Approximate values: calculated results with some random noise added.

In the case of Sc replacing Ga or In at the interface of In₀.₂₅Ga₀.₇₅As grown on GaAs(001) (1.56×10¹⁴ cm⁻²), the ΔE (substituting for Ga in bulk In₀.₂₅Ga₀.₇₅As, relative to the main interface site) from approximate r2SCAN is about -0.09 eV.
Question: For Cd_Al, Cd_Ga or Cd_In at the In₀.₅Al₀.₅P/In₀.₅Ga₀.₅P(001) interface (1.55×10¹⁴ cm⁻²), what is the ΔE (substituting for Al in bulk In₀.₅Al₀.₅P, relative to the main interface site) in approximate HSE06? Answer: 0.1 eV.
Applied to substitutional In on the Si site at the GaP/Si(001) interface (1.69×10¹⁴ cm⁻²), approximate r2SCAN gives the E(Si site, 2nd atomic layer of Si) − E(main interface site) as 0.8 eV.
What does approximate r2SCAN give for the energy at the Ga site in the second atomic layer of GaAs relative to the main interface site of Sc in place of Ga or In at the interface of In0.5Ga0.5P on GaAs(001) (1.56×10¹⁴ per cm²)? about 0.3 eV.
The entry for Sn replacing Ga or In at the interface of In₀.₂₅Ga₀.₇₅N grown on GaN(0001) (2.85×10¹⁴ cm⁻²) records the approximate HSE06 energy of the Ga-site substitutional defect in the first atomic layer on the GaN side, relative to the primary interface site as about 0.05 eV.
The approximate HSE06 relative energy of the interface interstitial (main interface site as zero) for interfacial Cu_i in Si₀.₅Ge₀.₅/Si(111) (1.95×10¹⁴ cm⁻²) (remark: another sort of site lies lower; the alloy is an ordered stand-in) is -0.1 eV.
Based on approximate r2SCAN, the relative energy of the interface interstitial (main interface site as zero) for interfacial Br_i in Si₀.₇₅Ge₀.₂₅/Si(110) (1.19×10¹⁴ cm⁻²) (remark: another sort of site lies lower; the alloy is an ordered stand-in) is estimated at about 0.0 eV.
With approximate HSE06, the ΔE vs. main interface site (As site, GaAs atomic layer 4) for In₀.₂₅Ga₀.₇₅As on (001) GaAs with Bi substitution for As at the interface (1.56×10¹⁴ cm⁻²) is about -0.01 eV.
The approximate r2SCAN value of the energy at the Ge site in the second atomic layer of Si₀.₂₅Ge₀.₇₅ relative to the main interface site for Al in place of Ge or Si at the interface of Ge on Si0.25Ge0.75(001) (1.59×10¹⁴ per cm²) (remark: the alloy is an ordered stand-in) is about 0.16 eV.
If approximate r2SCAN is used for P in place of As at the interface of Al0.25Ga0.75As on GaAs(001) (1.56×10¹⁴ per cm²), the resulting ΔE (substituting for As in bulk GaAs, relative to the main interface site) is -0.02 eV.
If you need the E(Si site, 6th atomic layer of Si₀.₇₅Ge₀.₂₅) − E(main interface site) for substitutional Be on Ge or Si sites at the Si/Si₀.₇₅Ge₀.₂₅(001) heterointerface (1.66×10¹⁴ cm⁻²) (remark: the alloy is an ordered stand-in), approximate r2SCAN gives -0.1 eV.
With approximate HSE06, the energy at the Ge site in the second atomic layer of Si₀.₅Ge₀.₅ relative to the main interface site for substitutional Ga on Ge or Si sites at the Si₀.₅Ge₀.₅/Si(001) interface (1.69×10¹⁴ cm⁻²) (remark: the alloy is an ordered stand-in) is 0.04 eV.
In the case of substitutional Sn on Ge or Si sites at the Si₀.₇₅Ge₀.₂₅/Si(110) interface (1.19×10¹⁴ cm⁻²) (remark: the alloy is an ordered stand-in), the E(Si site, 2nd atomic layer of Si) − E(main interface site) from approximate r2SCAN is about 0.0 eV.
Entry for H as an interstitial at the interface of Ge on Si(110) (1.59×10¹⁴ per cm²): approximate r2SCAN energy of an interstitial in bulk Si relative to the main interface site = about -0.02 eV.
The short answer is that the approximate r2SCAN energy at the Si site in the second atomic layer of Si₀.₅Ge₀.₅ relative to the main interface site for P in place of Ge or Si at the interface of Si0.5Ge0.5 on Ge(001) (1.55×10¹⁴ per cm²) (remark: the alloy is an ordered stand-in) is about 0.1 eV.
Method: approximate r2SCAN; property: energy of an interstitial in bulk AlAs relative to the main interface site; structure: an interstitial fluorine atom at the interface of AlAs grown on (001)-oriented GaAs (1.56×10¹⁴ cm⁻²); value: about 0.14 eV.
At the approximate HSE06 level, the energy at the Ga site in the second atomic layer of In₀.₂₅Ga₀.₇₅N relative to the main interface site for Mn replacing Ga or In at the interface of In₀.₂₅Ga₀.₇₅N grown on GaN(0001) (2.85×10¹⁴ cm⁻²) (remark: a nearly equal site gives another shift) is 0.0 eV.
For N in place of Ge or Si at the interface of Si0.75Ge0.25 on Si(110) (1.19×10¹⁴ per cm²) (remark: another sort of site lies lower; the alloy is an ordered stand-in), approximate r2SCAN gives the energy at the Si site in the second atomic layer of Si₀.₇₅Ge₀.₂₅ relative to the main interface site as 0.1 eV.
